Surrogate-model predictions

hexagonal lanthanum sesquioxide, S substitutional on O paired with Ni at an interstitial site
functional: ML-predicted HSE06 hybrid DFT
remark: shallow levels aren't counted
(0/−) thermodynamic transition level above the valence band edge: 4.96 eV

gallium mononitride, Cl substitutional on N paired with a Cl substitutional on N
functional: estimated HSE06 hybrid DFT
remark: shallow levels aren't counted
(2+/0) thermodynamic transition level above the valence band edge: 3.09 eV

indium monophosphide, Ga substitutional on P paired with a Mg substitutional on In
functional: estimated HSE06 hybrid DFT
remark: shallow levels aren't counted
(0/−) thermodynamic transition level above the valence band edge: 0.97 eV

monoclinic HfO2 (P21/c), Ca on Hf's site next to P on Hf's site
functional: surrogate HSE06 hybrid DFT
remark: shallow levels aren't counted
(3−/5−) thermodynamic transition level above the valence band edge: 5.52 eV

gallium monophosphide, Be substitutional on Ga paired with a Zr substitutional on Ga
functional: surrogate HSE06 hybrid DFT
remark: shallow levels aren't counted
(0/−) thermodynamic transition level above the valence band edge: 2.12 eV

disilicon dinitride oxide (Cmc21), Te substitutional on N paired with Cu at an interstitial site
functional: ML-HSE06 hybrid DFT
remark: shallow levels aren't counted
(2+/0) thermodynamic transition level above the valence band edge: 3.55 eV

rutile tin(IV) oxide (P42/mnm), Fe substitutional on Sn paired with a Ti substitutional on Sn
functional: ML-estimated HSE06 hybrid DFT
remark: shallow levels aren't counted
(+/0) thermodynamic transition level above the valence band edge: 1.01 eV

wurtzite ZnO (P63mc), As on Zn's site next to Sc on Zn's site
functional: ML-estimated HSE06 hybrid DFT
remark: shallow levels aren't counted
(3+/2+) thermodynamic transition level above the valence band edge: 0.93 eV

indium gallium zinc oxide (P2/m), Ti substitutional on In paired with a W substitutional on Ga, alloy with ordered site occupancy
functional: ML-HSE06 hybrid DFT
remark: shallow levels aren't counted
(3+/2+) thermodynamic transition level above the valence band edge: 2.29 eV

alpha-aluminum(III) oxide (R-3c), Sn substitutional on Al paired with an Al vacancy defect
functional: ML-predicted HSE06 hybrid DFT
remark: shallow levels aren't counted
(−/2−) thermodynamic transition level above the valence band edge: 1.6 eV

2H-tungsten(IV) selenide, Al substitutional on W paired with H at an interstitial site
functional: estimated HSE06 hybrid DFT
remark: shallow levels aren't counted
(−/2−) thermodynamic transition level above the valence band edge: 0.59 eV

elemental silicon, B on a lattice site paired with Pd on a lattice site
functional: ML-HSE06 hybrid DFT
remark: shallow levels aren't counted
(+/0) thermodynamic transition level above the valence band edge: 0.31 eV

4H-carborundum (P63mc), Pd substitutional on Si paired with K at an interstitial site
functional: ML-predicted HSE06 hybrid DFT
remark: shallow levels aren't counted
(+/0) thermodynamic transition level above the valence band edge: 0.68 eV

zinc-blende CdTe (F-43m), Cl on Te's site next to interstitial N
functional: estimated HSE06 hybrid DFT
remark: shallow levels aren't counted
(+/0) thermodynamic transition level above the valence band edge: 0.17 eV

low quartz (silicon(IV) oxide), Cu substitutional on Si paired with a N substitutional on O
functional: ML-predicted HSE06 hybrid DFT
remark: shallow levels aren't counted
(+/0) thermodynamic transition level above the valence band edge: 2.01 eV

α-tin(II) oxide, Al substitutional on Sn paired with a Nb substitutional on Sn
functional: ML-predicted HSE06 hybrid DFT
remark: shallow levels aren't counted
(+/0) thermodynamic transition level above the valence band edge: 0.07 eV